Machine-learning estimates, not calculations

| compound | method | remark | interface separation energy [J m⁻²] |
|---|---|---|---|
| TmIn₃ (111) (Pm3̄m) deposited on Hf₃AlN (001) (Cmcm) | estimated r2SCAN+rVV10 | - | 2.57 |
| Ti (0001) (P6₃/mmc) deposited on LiCoO₂ (0001) (R3̄m) | estimated r2SCAN+rVV10 | this method failed a lab check: work of separation | 2.15 |
| NbP (101) (I4₁md) deposited on CuInO₂ (011̄2) (R3̄m) | estimated r2SCAN+rVV10 | this method failed a lab check: work of separation | 2.38 |
| Zr₅Si₃ (0001) (P6₃/mcm) deposited on ZrTe₅ (010) (Cmcm) | estimated r2SCAN+rVV10 | - | 2.11 |
| P63/mmc Sc2O2S(0001) on I41/amd TaBO4(100) | estimated r2SCAN+rVV10 | - | 1.31 |
| CuScO₂ (112̄0) (P6₃/mmc) deposited on ZnS (110) (F4̄3m) | estimated r2SCAN+rVV10 | - | 0.9 |
| TbMg (100) (Pm3̄m) deposited on Sr₄As₂O (001) (I4/mmm) | estimated r2SCAN+rVV10 | this method failed a lab check: work of separation | 1.09 |
| P4/nmm PaAs2(001) on C2/c Cu6Sn5(110) | estimated r2SCAN+rVV10 | - | 1.31 |